| Formula | Space group | System | Functional | Remark | Result |
|---|---|---|---|---|---|
| Ti3Ba electrode on a-ZrO2 | - | - | ML-r²SCAN | a learned potential made the glass; this method failed a lab check | effective work function of the metal on the dielectric 3.5 eV |
| ZrO(NO2)2 | No. 11 | substitutional zinc on the oxygen site | an ML model of the study of a defect (r²SCAN+rVV10, against HSE06's band edges) | further charges may be stable | formation energy of the defect with the Fermi level at mid-gap, under growth conditions that favour it 3.9 eV |
| a-SiScLaON (26.9 at.% Si, 9 at.% Sc, 3.1 at.% La, 39 at.% O and 22 at.% N) | - | - | an ML model of a learned potential | - | ρ 3.3 g/cm^3 |
| Tl3IO5 | No. 129 | - | ML-TASK | - | predicted band gap E_g 2.2 eV |
| La3Ta on amorphous SiO2 | - | - | ML-r²SCAN | a learned potential made the glass; this method failed a lab check | effective work function of the metal on the dielectric 3.1 eV |
| SrMoO4(001) (I41/a) covered by AgAuF4(110) (I4/mcm) | - | - | ML-r²SCAN+rVV10 with HSE06 band edges | - | barrier height for holes going from AgAuF4 to SrMoO4 0.6 eV |
| amorphous germanium strontium oxide (Ge0.8Sr0.2O1.8) | - | - | ML-r²SCAN with HSE06's shift | a learned potential made the glass; this method failed a lab check | predicted E_Tauc 4.4 eV |
| a-Te-As-Se (28 at.% As and 3 at.% Se, balance Te) | - | - | ML-r²SCAN with HSE06's shift | a learned potential made the glass; this method failed a lab check | predicted E_Tauc 0.6 eV |
| Ta7WSi16 | P3121 | - | ML-PBEsol | - | predicted band gap E_g 0.0 eV |
| sodium hafnate | No. 15 | - | ML-r²SCAN | without LO-TO splitting | highest-frequency Γ mode without LO–TO splitting 668 cm⁻¹ |
| AuRu on amorphous SiO2 | - | - | ML-r²SCAN | a learned potential made the glass; this method failed a lab check | effective work function of the metal on the dielectric 4.6 eV |
| La5Zr | No. 38 | - | ML-r²SCAN | - | Drude plasma energy ħΩ_p 2.7 eV |